# Surrogate-model predictions

[ML-r2SCAN] Y5Ru4Co (P4/mmm): elastic tensor component C11 = 206 GPa
[ML-r²SCAN+rVV10] C18F13IS (P-1): electron DOS effective mass = 4.7 m_e
[ML-r2SCAN] Mo5Mg8 (R-3m): maximum on-site magnetic moment = 0.39 μB
[ML-r²SCAN+U] Cu20TaO12(VO4)7 (P1): energy of the lowest non-ferromagnetic order relative to the ferromagnetic state = -7 meV per magnetic atom
[ML-r2SCAN] NiZn2In (Cmcm): shear sound velocity = 2.18 km/s
[ML-r²SCAN+rVV10] NiV2S4 (P3m1): energy of the lowest non-ferromagnetic order relative to the ferromagnetic state = -32 meV per magnetic atom
[ML-r²SCAN+U shifted to the HSE06 gap] Ca2Pd3O8 (C2/m): birefringence Δn at 589 nm = 0.27
[ML-r²SCAN+rVV10] Ag(111)/TaO2(101) junction, coincidence cell 2: contact potential difference V_CPD = 1.22 eV